{"compound": "alpha-CuH4O4P2", "system": "(10-1) surface plane, from the bulk band edges", "method": "ML-DFT-HSE06", "ionization energy [eV]": 7.5}
{"compound": "Y6CrO12", "space_group": "R-3", "system": "(10-11) surface, from the bulk band edges", "method": "ML-DFT-r2SCAN", "ionization energy [eV]": 6.1}
{"compound": "AgS3Ta", "space_group": "P-1", "system": "(010) surface plane, from the bulk band edges", "method": "ML-DFT-HSE06", "ionization energy [eV]": 5.9}
{"compound": "O7STi2", "space_group": "Cccm", "system": "(011) surface plane, from the bulk band edges", "method": "ML-DFT-r2SCAN", "ionization energy [eV]": 8.6}
{"compound": "Np2S3", "space_group": "Pnma", "system": "(201) surface plane, from the bulk band edges", "method": "ML-r²SCAN+rVV10", "ionization energy [eV]": 4.4}
{"compound": "Cl2Zn", "space_group": "P-3m1", "system": "(10-10) surface plane, from the bulk band edges", "method": "ML-DFT-HSE06", "ionization energy [eV]": 9.0}
{"compound": "NiCaO2", "space_group": "Pnma", "system": "(102) surface, from the bulk band edges", "method": "ML-DFT-r2SCAN", "ionization energy [eV]": 4.0}
{"compound": "Cs2F6ScTl", "space_group": "Fm-3m", "system": "(111) surface plane, from the bulk band edges", "method": "ML-DFT-r2SCAN", "ionization energy [eV]": 5.6}
{"compound": "O6Sc2SnTi", "space_group": "P6_3/mcm", "system": "(11-20) surface plane, from the bulk band edges", "method": "ML-r²SCAN+rVV10", "ionization energy [eV]": 5.0}
{"compound": "Ca3S6Y2", "space_group": "C2/m", "system": "(001) surface plane, from the bulk band edges", "method": "ML-DFT-HSE06", "ionization energy [eV]": 4.3}
{"compound": "Mn2O3", "space_group": "R-3c", "system": "(01-12) surface, from the bulk band edges", "method": "ML-r²SCAN+U", "ionization energy [eV]": 5.2}
{"compound": "LaInSeO6", "space_group": "P-31c", "system": "(10-12) surface, from the bulk band edges", "method": "ML-DFT-r2SCAN", "ionization energy [eV]": 7.3}
{"compound": "ordered FeSi0.5Ge0.5S", "space_group": "R3", "system": "(3-1-21) surface plane, from the bulk band edges", "method": "ML-DFT-HSE06", "ionization energy [eV]": 5.4}
{"compound": "O8PdRa2V2", "space_group": "C2/m", "system": "(11-3) surface plane, from the bulk band edges", "method": "ML-r²SCAN+U", "ionization energy [eV]": 5.9}
{"compound": "Au2Cl8Cu", "space_group": "P2_1/c", "system": "(011) surface plane, from the bulk band edges", "method": "ML-DFT-r2SCAN", "ionization energy [eV]": 7.6}
{"compound": "C15H14O7", "space_group": "P2_1", "system": "(11-1) surface plane, from the bulk band edges", "method": "ML-DFT-HSE06", "ionization energy [eV]": 6.5}